Please note that all values here are machine-learned estimates of the indicated method's results, not actual calculations or measurements. Some random noise has been added.

Our ML-estimated r2SCAN estimate of the segregation energy (best interface site versus semiconductor bulk, negative values favour pile-up) for a single Pt interstitial at the boundary between SiGe(001) and a film of LaSi (remark: an idealized interface) is -2.2 eV.
Modelling one Li atom in an interstitial position at the interface of Hf2Au on Si(110) (remark: an idealized interface) with ML-estimated r2SCAN, one finds that the interface segregation energy (referenced to the dopant inside the semiconductor, negative if the best interface site attracts it) is -0.92 eV.
For an interface between WB and Si(110) containing S at a site normally held by Si (remark: an idealized interface), ML-estimated r2SCAN gives the minimum segregation energy (interface minus semiconductor interior, at the most favourable site) as -2.21 eV.
We consider an interstitial C atom at the LaIr2/Si(110) interface (remark: an idealized interface), for which the ML-estimated r2SCAN segregation energy (best interface site versus semiconductor bulk, negative values favour pile-up) is -2.4 eV.
For the interface segregation energy of a single N interstitial at the boundary between Si(001) and a film of Nb3Pt (relaxed from COD 1538015) (remark: an idealized interface), ML-estimated r2SCAN yields about -1.9 eV.
We consider Sn at a site normally held by Ge at the junction of HfRh and Ge(001) (remark: an idealized interface), for which the ML-estimated r2SCAN dopant segregation energy (best interface site relative to the semiconductor interior, negative if the interface is preferred) is about -0.5 eV.
Question: For a single C atom replacing Si placed at the Ga-on-SiGe(110) interface (remark: an idealized interface), what is the interface segregation energy (lowest-energy interface site minus semiconductor bulk site) in ML-estimated r2SCAN? Answer: about -0.8 eV.
For one Sn atom in place of a host Si atom sitting between the amorphous Tm0.7Al0.3O0.91N0.39 film and the SiGe3(001) surface (remark: an idealized interface; a learned potential made the glass), the segregation energy (final minus initial energy as the dopant leaves the semiconductor interior for the best interface site) expected from ML-estimated r2SCAN is -0.2 eV.
If ML-estimated r2SCAN is used for Cr at an interstitial site at the HfOs/Si(110) interface (remark: an idealized interface), the resulting interface segregation energy (referenced to the dopant inside the semiconductor, negative if the best interface site attracts it) is -2.57 eV.
The table lists the ML-estimated r2SCAN bulk-to-interface transfer energy (dopant energy at the best interface site minus that in the semiconductor) for the TiSe (relaxed from COD 1538229)/Si(001) interface with the Mg-on-Si substitution (remark: an idealized interface) as about -3.11 eV.
Going by ML-estimated r2SCAN, the segregation energy (energy change on moving the dopant from inside the semiconductor to its most stable interface site) for the vanadium interstitial at the ZrIr3 (relaxed from COD 1523584)/SiGe(001) interface (remark: an idealized interface) should be -2.7 eV.
Based on ML-estimated r2SCAN, the minimum segregation energy (interface minus semiconductor interior, at the most favourable site) for a substitutional S atom located at the Si(111)/Hf5Ge3 boundary (remark: an idealized interface) is estimated at about -3.03 eV.
Q: What is the ML-estimated r2SCAN best-site segregation energy for a single Al atom replacing Si sitting between the WC (WC type) film and the Si(111) surface (remark: an idealized interface)? A: about -2.1 eV.
Result for an interface between LaRu2 (relaxed from COD 1523459) and Ge(001) containing Cl at an interstitial site (remark: an idealized interface), ML-estimated r2SCAN level, segregation energy (energy change on moving the dopant from inside the semiconductor to its most stable interface site): -4.8 eV.
